Learned estimates of DFT results for possibly hypothetical materials (not calculations).

Li2Sc2Si3O10 (P-3, trigonal)
functional: ML-r²SCAN
mean electron effective mass: 5.7 m_e

BiCo2GaO5 (P1, triclinic)
functional: ML-r²SCAN+U
mean electron effective mass: 0.58 m_e